Estimates, from a fitted model

For each compound: ML-estimated band gap [eV]; ML-estimated Vickers hardness [GPa]; ML-estimated Debye temperature [kelvin]; ML-estimated thermal conductivity [W/(m K)]
CaAl4Sb2O12 (I4/m, #87) = 5.36, 12.7, 650, 4.20
Tb2Ti1.95Sn0.05S2O5 = 1.79, 6.8, 410, 2.67
CsNdSiS4 = 3.67, 2.33, 210, 0.86
Gd4Ti(TeO)4 = 0.19, 3.72, 230, 1.55
Co(GeP)3 = 0.87, 8.3, 470, 5.4
Li3CaMn0.6Ni0.4N3 = 1.23, 5.3, 550, 3.76
YBiTe3 = 0.26, 1.21, 180, 0.92
Pr0.75Gd1.25S3 = 2.26, 3.12, 280, 1.35
KZn0.6Cu0.4Sb = 0.96, 1.90, 210, 1.41
Cd0.06Si2Hg5.94O7 = 2.53, 2.89, 200, 1.23
Ca2SBr2 = 5.09, 1.03, 240, 2.53
Cs3Bi1.76Sb0.24Br9 = 2.54, 0.56, 120, 0.233
Sr1.8Ca0.2TiO4 = 3.56, 7.4, 510, 2.27
SmYbH0.15O2.85 = 4.01, 9.1, 390, 2.91
Cd2SmGaSe5 = 1.97, 2.50, 200, 0.79
Na3CrBr6 = 2.05, 0.89, 170, 0.77